Estimates for ideal, clean interfaces

| Crystal | Theory | Work of separation [J/m²] |
|---|---|---|
| W2C(111) (Pbcn)/Mo3Ge(100) (Pm-3n) | ML-estimated r2SCAN+rVV10 | 4.8 |